# Estimates from a network trained on simulations for materials that may not exist

ML-r²SCAN run on rhombohedral La2(CN2)3 in R-3c, at 300 K finished: wave-like tunneling share of κ_L in percent = 20.7
ML-r²SCAN+U run on rhombohedral NaNiAsO4 in R-3, at 300 K finished: wave-like tunneling share of κ_L in percent = 24.2
ML-r²SCAN run on tetragonal Cu2FeScS4 in P-42m, at 300 K finished: wave-like tunneling share of κ_L in percent = 2.9
ML-r²SCAN+U run on tetragonal MnVSbO6 in P42nm, at 300 K finished: wave-like tunneling share of κ_L in percent = 3.2